ML estimates (not calculations).

amorphous 58.5Al2O3-11B2O3-15.3SiO2-15.3CaO (mol%) by ML-r2SCAN+rVV10 (remark: a learned potential made the glass) => Young's modulus 116 GPa
amorphous 47ZrO2-37HfO2-16SiO2 (mol%) by ML-r2SCAN+rVV10 (remark: a learned potential made the glass) => Young's modulus 128 GPa
amorphous Ge15Sb14Te71 by ML-r2SCAN+rVV10 (remark: a learned potential made the glass) => Young's modulus 20.8 GPa
amorphous Zr82C11H7 (ρ = 2.347 g/cm³) by ML-r2SCAN+rVV10 (remark: a learned potential made the glass) => Young's modulus 88 GPa
amorphous 75BaO-12SiO2-11MgO-2ZrO2 (mol%) by ML-r2SCAN+rVV10 (remark: a learned potential made the glass) => Young's modulus 45.2 GPa
amorphous Nb47H53 at 2.342 g/cm³ by ML-r2SCAN+rVV10 (remark: a learned potential made the glass) => Young's modulus 186 GPa
amorphous Ba62Zr18Sb10Ti10 oxide by ML-r2SCAN+rVV10 (remark: a learned potential made the glass) => Young's modulus 52.4 GPa
amorphous La57Hf34Ta9 oxide by ML-r2SCAN+rVV10 (remark: a learned potential made the glass) => Young's modulus 97 GPa
amorphous 56.2Ga2O3-35.9GeO2-7.8SnO2 (mol%) by ML-r2SCAN+rVV10 (remark: a learned potential made the glass) => Young's modulus 105 GPa
amorphous B0.81Si0.19O0.748N0.564 by ML-r2SCAN+rVV10 (remark: a learned potential made the glass) => Young's modulus 77 GPa
amorphous 76.6B2O3-10.3Al2O3-13.1SiO2 (mol%) by ML-r2SCAN+rVV10 (remark: a learned potential made the glass) => Young's modulus 35.5 GPa
amorphous As25Zn13Se62 by ML-r2SCAN+rVV10 (remark: a learned potential made the glass) => Young's modulus 18.8 GPa